Q: What does ML-r²SCAN give for PdK2Sn2Ni2 (space group C2/m)?
A: The ωp is 3.3 eV.

Task: estimate the ML-r²SCAN result for orthorhombic Sc3ZrB3 (space group #63).
Answer: ωp 2.7 eV

Q: What does ML-r²SCAN, from the Fermi surface give for hexagonal Ti3Cu (space group #194)?
A: The mean plasma energy ħω_p is 2.5 eV.

Task: estimate the ML-r²SCAN result for Ca6Sb2N (space group Amm2).
Answer: ωp 1.5 eV

Q: What does ML-r²SCAN+rVV10 give for La2Bi2BSb2P (space group Pm)?
A: The ωp is 2.7 eV.

Q: What does ML-r²SCAN give for Bi8IrRu3O22 (space group Pca21)?
A: The ωp is 0.9 eV.

Task: estimate the ML-r²SCAN result for Sr2InIr3Ge4 (space group P-4m2).
Answer: ωp 4.2 eV

Q: What does ML-r²SCAN+rVV10 give for tetragonal CaMgAgSb2 (space group #119)?
A: The ωp is 3.7 eV.

Task: estimate the ML-r²SCAN result for ZrIrAl (space group P-4m2).
Answer: ωp 3.4 eV

Task: estimate the ML-r²SCAN result for orthorhombic HfAlC (space group #51).
Answer: ωp 4.4 eV

Q: What does ML-r²SCAN give for monoclinic Sc40Ti2Co3Se15 (space group #10)?
A: The ωp is 1.3 eV.

Q: What does ML-r²SCAN give for hexagonal InPdSn (space group #189)?
A: The ωp is 5.4 eV.

Task: estimate the ML-r²SCAN result for trigonal Ti2Pd5Pt5 (space group #164).
Answer: ωp 3.6 eV

Q: What does ML-r²SCAN give for orthorhombic La2Cu2Ge3 (space group #63)?
A: The ωp is 2.3 eV.

Task: estimate the ML-r²SCAN result for cubic LiMgPt2 (space group #225).
Answer: ωp 7.3 eV

Task: estimate the ML-r²SCAN result for monoclinic Sc6Ag2S (space group #5).
Answer: ωp 1.4 eV

Task: estimate the ML-r²SCAN result for cubic Gd2RuCd (space group #225).
Answer: ωp 4.2 eV

Task: estimate the ML-r²SCAN+rVV10 result for rhombohedral Si4Bi3 (space group #166).
Answer: ωp 5.7 eV

Task: estimate the ML-r²SCAN result for tetragonal HfZr2Sn2 (space group #127).
Answer: ωp 2.9 eV

Task: estimate the ML-r²SCAN result for cubic YHf7 (space group #225).
Answer: ωp 4.7 eV

Q: What does ML-r²SCAN+U give for orthorhombic Ta2TiNb2VO6 (space group #47)?
A: The ωp is 3.2 eV.

Q: What does ML-r²SCAN give for Ni2O(AsO4) (space group Pnnm)?
A: The ωp is 1.1 eV.

Task: estimate the ML-r²SCAN, from the Fermi surface result for tetragonal Ba4SrAu5 (space group #123).
Answer: mean plasma energy ħω_p 4.6 eV

Task: estimate the ML-r²SCAN result for In5Ge (space group Cmmm).
Answer: ωp 8.6 eV

Task: estimate the ML-r²SCAN result for tetragonal Pd5AuZn4 (space group #123).
Answer: ωp 6.3 eV

Task: estimate the ML-r²SCAN result for BaNaSn2 (space group Cmcm).
Answer: ωp 2.6 eV

Q: What does ML-r²SCAN give for CaAlPtGe2 (space group I-4m2)?
A: The ωp is 4.3 eV.

Q: What does ML-r²SCAN give for orthorhombic Hf2Sc4Ga6Ag3Pt3 (space group #69)?
A: The ωp is 2.8 eV.

Task: estimate the ML-r²SCAN result for tetragonal Sr2NiCu3As4 (space group #115).
Answer: ωp 4.1 eV

Q: What does ML-r²SCAN give for tetragonal YCu4Bi2 (space group #136)?
A: The ωp is 3.6 eV.

Task: estimate the ML-r²SCAN result for monoclinic CaNiCu (space group #8).
Answer: ωp 3.6 eV

Task: estimate the ML-r²SCAN result for ThPTe (space group Immm).
Answer: ωp 2.5 eV